Estimates, from a fitted model

The reference value for the ML-estimated band gap of Cs₀.₈Rb₀.₂LaGeS₄ is 3.2 eV.
The reference value for the ML-estimated band gap of the silver chromium selenide AgCr₅Se₈ is 0.9 eV.
The reference value for the ML-estimated band gap of InAs0.9887N0.0113 is 0.22 eV.
The reference value for the ML-estimated band gap of BaSe₇B₄ is 2.6 eV.